Estimates for ideal, clean interfaces

Crystal	Theory	Remark	Work of separation [J/m²]
F-43m GaP (110) grown on Fm-3m Mg2Si (110)	estimated r2SCAN+rVV10	-	1.18
Fd-3m HfW2(100) on Pnma IrSi(011)	estimated r2SCAN+rVV10	-	4.79
Pm-3m NiAl(110) on Pmmm KAuO2(010)	estimated r2SCAN+rVV10	this method failed a lab check: work of separation	0.34
P6/mmm MgB2 (10-10) grown on Pm-3m ScAl3 (110)	estimated r2SCAN+rVV10	-	3.5
Pm-3m Sc3InN (100) grown on Fm-3m VN (100)	estimated r2SCAN+rVV10	-	2.73
I4/mmm HfH2(101) on Im-3m K(100)	estimated r2SCAN+rVV10	-	0.5
Rh (111)/MgTiO3 (10−14) interface	estimated r2SCAN+rVV10	this method failed a lab check: a work of adhesion's change between two substrates	1.2
Fm-3m Co (111) grown on R-3m KErTe2 (0001)	estimated r2SCAN+rVV10	this method failed a lab check: work of separation	0.37